Surrogate-model predictions

## ferroelectric orthorhombic HfO2, W occupying one Hf site adjacent to one Na atom in an interstitial position
estimated HSE06 results
stabilization energy of the pair in W_Hf(0) + Na_i(+1) → W_Hf–Na_i(+1): 0.19 eV